Approximate values: calculated results with some random noise added.

In the approximate r²SCAN description of vacancy-mediated Pd diffusion on the Ti sublattice in titanium (P63/mmc, No. 194, hcp), the barrier to migration along the (0 0 1) plane is about 0.70 eV.
The approximate HSE06 prediction for the energy barrier for migration along [0 0 1] of Cu hopping between interstitial positions in zirconium orthosilicate (I41/amd, No. 141, zircon-type, singly positive) is about 0.40 eV.
The value we adopt for the approximate r²SCAN energy barrier for migration along [0 0 1] of Sn migration by the interstitial mechanism in HfSiO4 (I41/amd, zircon-type, charge +4) is 1.0 eV.
Estimated barrier to migration along the (0 0 1) plane for As migration by the interstitial mechanism in La2O3 (P-3m1, hexagonal, charge +3) (remark: The lowest form's or the saddle's largest moves, in the smaller cell and then in HSE06, add up to over 0.8 Å, so HSE06's value is less sure) (approximate r²SCAN): 2.06 eV.
